# Machine-learning estimates for possibly hypothetical materials

We ran ML-r²SCAN+U on Pb4O3F9 (C2) and found that its predicted volume deformation potential of the minimum direct band gap is 0.99 eV. When Na3AlF6 (Fm-3m) is calculated with ML-DFT (r2SCAN), the predicted volume deformation potential of the minimum direct band gap is -5.74 eV. When Ba2Sr3Ge3O15 (Pnma) is calculated with ML-DFT (r2SCAN), the predicted volume deformation potential of the minimum direct band gap is -0.65 eV. We ran ML-r²SCAN+rVV10 on Bi8BSb7Te21S3 (P1) and found that its predicted volume deformation potential of the minimum direct band gap is 2.66 eV. We ran ML-r²SCAN+rVV10 on CaY2ZrS6 (C2/m) and found that its predicted volume deformation potential of the minimum direct band gap is 1.85 eV. When NiRuO(AsO4) (F-43m) is calculated with ML-DFT (r2SCAN), the predicted volume deformation potential of the minimum direct band gap is 0.42 eV. When La3CuGeS7 (P63) is calculated with ML-DFT (r2SCAN), the predicted volume deformation potential of the minimum direct band gap is 0.25 eV. When strontium magnesium tungstate (Pnma) is calculated with ML-DFT (r2SCAN), the predicted volume deformation potential of the minimum direct band gap is -1.00 eV. When Ba7CaPb4S16 (P31m) is calculated with ML-r²SCAN+rVV10, the predicted volume deformation potential of the minimum direct band gap is -0.40 eV. We ran ML-DFT (r2SCAN) on ScZrSbO6 (P-31c) and found that its predicted volume deformation potential of the minimum direct band gap is -3.37 eV. We ran ML-r²SCAN+rVV10 on Li2Ta2O3F6 (P3121) and found that its predicted volume deformation potential of the minimum direct band gap is -0.69 eV.